compound	symmetry	system	theory	result
Sc₂Ca₂O₅	Pnma	at 300 K	ML-r2SCAN+U	phonon thermal conductivity of the isotopically pure crystal 4.1 W/mK
ZnIrAsO6	P-31c	at 300 K	ML-r2SCAN meta-GGA	phonon thermal conductivity of the isotopically pure crystal 7.0 W/mK
La₃TlO₆	Cmc2₁	-	ML-r2SCAN meta-GGA	average LTC at room temperature excluding isotope scattering, from r2SCAN Boltzmann transport calculations 2.84 W/mK
ZnAlSbTe	R3m	at 300 K	ML-r2SCAN+rVV10	phonon thermal conductivity of the isotopically pure crystal 16.9 W/mK